Surrogate-model predictions

estimated r²SCAN+rVV10 gives Fm-3m calcium sulfide (100) on Fm-3m calcium fluoride (111) a W_sep of 0.42 J/m^2.
estimated r²SCAN+rVV10 predicts that I4/mmm SrGa4(112) on Im-3m Na(110) has a W_sep of 0.88 J/m^2.
estimated r²SCAN+rVV10 predicts that Pm-3m LaPd3(100) on R-3m cuprous chromite (1-102) (remark: this method failed a lab check: work of separation) has a W_sep of 1.83 J/m^2.
estimated r²SCAN+rVV10 gives P63/m Nb3S4(11-20) on F-43m gallium arsenide (110) (remark: this method failed a lab check: work of separation) a W_sep of 0.42 J/m^2.
estimated r²SCAN+rVV10 predicts that P-3m1 titanium ditelluride (0001) on P-4m2 HgCdTe2(112) [zincblende (110)] (remark: this method failed a lab check: work of separation) has a W_sep of 0.21 J/m^2.
estimated r²SCAN+rVV10 predicts that Fm-3m Au(100) on P3121 GeO2(10-10) (remark: this method failed a lab check: work of separation) has a W_sep of 1.72 J/m^2.
estimated r²SCAN+rVV10 predicts that Fm-3m platinum(110) on Fm-3m K2Pt(110) (remark: this method failed a lab check: work of separation) has a W_sep of 2.21 J/m^2.
estimated r²SCAN+rVV10 predicts that Fddd TiSi2(001) on Immm RbO(001) (remark: this method failed a lab check: work of separation) has a W_sep of 0.36 J/m^2.
estimated r²SCAN+rVV10 gives I4/mmm indium(001) on I-42d copper gallium telluride (110) (remark: this method failed a lab check: work of separation) a W_sep of 0.74 J/m^2.
estimated r²SCAN+rVV10 predicts that P6/mmm La10Si8O3(10-10) on Pm-3m MgPd(110) has a W_sep of 1.97 J/m^2.
estimated r²SCAN+rVV10 gives I4/mmm Y2BiO2(103) on R-3m RbErO2(10-14) (remark: this method failed a lab check: work of separation) a W_sep of 0.91 J/m^2.
estimated r²SCAN+rVV10 gives P63/mmc Ti2AlN(0001) on I-42m Cu2CdSnTe4(001) (remark: this method failed a lab check: work of separation) a W_sep of 2.66 J/m^2.
estimated r²SCAN+rVV10 predicts that P-3m1 Ho2O2Se(01-11) on P63/mmc lanthanum fluoride selenide (10-10) has a W_sep of 0.62 J/m^2.
estimated r²SCAN+rVV10 predicts that Pnma Ru2Si(001) on Cmm2 V2MoO8(010) (remark: this method failed a lab check: work of separation) has a W_sep of 2.34 J/m^2.
estimated r²SCAN+rVV10 gives TiN(001) on SrMoO4(001) (scheelite structure) (remark: this method failed a lab check: a work of adhesion's change between two substrates) a W_sep of 0.85 J/m^2.
estimated r²SCAN+rVV10 gives P-3m1 GST(0001) on R-3c ferric oxide (0001) a W_sep of 0.53 J/m^2.